Task: estimate the ML-r²SCAN+rVV10 with HSE06 band edges result for zirconium nitride (100)/single-layer molybdenum diselenide (remark: this method failed a lab check).
Answer: electron barrier height 0.3 eV

Q: What does ML-r²SCAN+rVV10 with HSE06 band edges give for monolayer Bi2Se3 on Ti2CCl2 (remark: this method failed a lab check)?
A: The electron barrier height is -0.6 eV.

Q: What does ML-r²SCAN+rVV10 with HSE06 band edges give for osmium (10-10)/single-layer platinum disulfide (remark: this method failed a lab check)?
A: The electron barrier height is 1.5 eV.

Task: estimate the ML-r²SCAN+rVV10 with HSE06 band edges result for arsenic (01-12)/single-layer tin selenide (remark: this method failed a lab check).
Answer: electron barrier height 1.0 eV